A machine-learned model estimated all of the following values to approximate the stated functional; they are not calculations or measurements. Some random noise has been added.

[estimated r2SCAN] The segregation energy (negative when the best interface site is more stable than a site inside the semiconductor) for S occupying one Ge site at the Ag/Ge (110) interface (remark: an idealized interface) is -2.31 eV.
The estimated r2SCAN functional places the segregation energy (final minus initial energy as the dopant leaves the semiconductor interior for the best interface site) for the Fe interstitial at the buried interface of Mo3Si-covered Ge (111) (remark: an idealized interface) at -3.60 eV.
Checked the estimated r2SCAN interface segregation energy for the Al interstitial at an interface site in the PtSn2/Si (001) stack (remark: an idealized interface) and got -3.4 eV.
With exchange and correlation described by estimated r2SCAN, the best-site segregation energy (interface minus semiconductor interior) for an interface between Mo2C and Si (110) containing a substitutional As atom (remark: an idealized interface) is about -1.0 eV.
In the case of an interface between Nb3Ge and Si (111) containing Mo at an interstitial site (remark: an idealized interface), the segregation energy (final minus initial energy as the dopant leaves the semiconductor interior for the best interface site) from estimated r2SCAN is about -3.08 eV.
With the estimated r2SCAN functional, the dopant segregation energy (positive if the dopant prefers the semiconductor interior to every interface site) for an interstitial H atom in the interfacial region of PtTe2/Si (110) (remark: an idealized interface) works out to -1.5 eV.
We report the estimated r2SCAN interface segregation energy (referenced to the dopant inside the semiconductor, negative if the best interface site attracts it) for the Li interstitial at the SiGe (001) face beneath a layer of SrO (remark: an idealized interface; a learned potential made the glass) as -1.0 eV.
For the interface segregation energy for a substitutional Be atom where W meets Si (001) (remark: an idealized interface), the estimated r2SCAN value is -2.04 eV.
For the segregation energy (final minus initial energy as the dopant leaves the semiconductor interior for the best interface site) for Hf at an interstitial site sitting between the HfO2 film and the Si (001) surface (remark: an idealized interface; a learned potential made the glass), the estimated r2SCAN value is -2.45 eV.
We report the estimated r2SCAN segregation energy (best interface site versus semiconductor bulk, negative values favour pile-up) for a single N atom replacing Si at the SiGe (001) face beneath a layer of Dy2O3 (remark: an idealized interface; a learned potential made the glass) as -2.8 eV.
The interfacial dopant segregation energy that estimated r2SCAN assigns to IrSi on SiGe (110) with substitutional In on the Si site at the interface (remark: an idealized interface) is about -0.3 eV.
The dopant segregation energy (positive if the dopant prefers the semiconductor interior to every interface site) that estimated r2SCAN assigns to an interstitial C atom at the Si (001) face beneath a layer of Ti2AlN (MAX phase) (remark: an idealized interface) is -2.9 eV.
For a system consisting of Al substituting for Si at the Mo/SiGe (110) interface (remark: an idealized interface), the estimated r2SCAN interfacial segregation energy is -0.75 eV.
Density functional theory with estimated r2SCAN puts the dopant segregation energy for Hf at an interstitial site at an interface site in the Hf2La2O7/Si (001) stack (remark: an idealized interface; a learned potential made the glass) at -2.7 eV.
Going by estimated r2SCAN, the solute segregation energy (energy with the dopant at its preferred interface site less that with it in the semiconductor) for an interstitial Cl atom at an interface site in the YIr (relaxed from COD 1523282)/Si (001) stack (remark: an idealized interface) should be -3.3 eV.
The estimated r2SCAN prediction for the segregation energy (dopant energy at the best interface site minus that inside the semiconductor) of Zr on Ge (001) with an interstitial O atom at the interface (remark: an idealized interface) is -2.8 eV.
